Estimated by a model fitted to DFT

formula; theory; remark; work of separation [J/m²]
Fm-3m Ni(111) on I41/amd TaBO4(100); ML-predicted r2SCAN+rVV10; this method failed a lab check: work of separation; 1.34
ErMg(110) on an Y2C(10-14) substrate; ML-predicted r2SCAN+rVV10; -; 1.76
WC(10-11) on a TiAl(001) substrate; ML-predicted r2SCAN+rVV10; -; 5.15
F-43m GaAs(110) on P63/mmc Al5C3N(0001); ML-predicted r2SCAN+rVV10; -; 0.42
P63/mmc Zr(10-11) on I-42m Cu2CdSiTe4(001); ML-predicted r2SCAN+rVV10; this method failed a lab check: work of separation; 2.35
Mo3Te4(10-11) on a ThRh3(111) substrate; ML-predicted r2SCAN+rVV10; -; 1.9
SrSe(100) on a GaS(0001) substrate; ML-predicted r2SCAN+rVV10; -; 0.27
hexagonal BN(0001) on a TlAgTe(001) substrate; ML-predicted r2SCAN+rVV10; -; 0.26
TaMoN(001) on a V3S(100) substrate; ML-predicted r2SCAN+rVV10; -; 2.39
P21/c MoO2(10-1) on R-3m Sr3V2O8(0001); ML-predicted r2SCAN+rVV10; this method failed a lab check: work of separation; 0.75
P63/mmc Hf3Al3C5(0001) on P63/mmc ZrNi3(0001); ML-predicted r2SCAN+rVV10; -; 3.27
Imma BaAg2(011) on Pm-3m Pd3Sn(110); ML-predicted r2SCAN+rVV10; -; 2.24